ML estimates for real and hypothetical materials (not calculations):

Zr₃O₅ (Cmcm) was studied in ML-r2SCAN, where its heat of formation equals -3.43 eV/atom.

Within ML-r2SCAN+rVV10, the Nb₃MnP₄(101̄1) surface (P6₃/mmc) is found to have a surface energy of 2.04 J m-2.

A C_O center in Sr₂HfO₄ (P4₂/ncm) was studied in an ML model of the study of a defect (r2SCAN, against HSE06's band edges) (remark: further charges may be stable), where its defect formation energy for a midgap Fermi level, minimized over the allowed atomic chemical potentials equals 3.19 eV.

Within ML-r2SCAN on a learned potential's paths, In hopping between interstitial positions in HfZrTiIn (P4/nmm) (path: the easiest) is found to have an E_mig of 0.41 eV.

GaN covered by amorphous Ba₀.₆Ta₀.₄O₁.₆ was studied in ML-r2SCAN with hybrid band edges (remark: a learned potential made the glass; this method failed a lab check), where its ΔEc (Ba₀.₆Ta₀.₄O₁.₆ relative to GaN) equals 1.78 eV.

Within ML-r2SCAN, the (110) surface of ZrPd5Au6 (Cmmm) is found to have a surface energy of 1.32 J m-2.

Within ML-r2SCAN+rVV10 with HSE06 band edges, monolayer Sb₂Te₃/Td-WTe₂ (remark: this method failed a lab check) is found to have a Schottky barrier height for electrons of 0.29 eV.

AcCdIO₆ (P312) was studied in ML-HSE06, where its high-frequency dielectric constant ε∞ equals 3.42.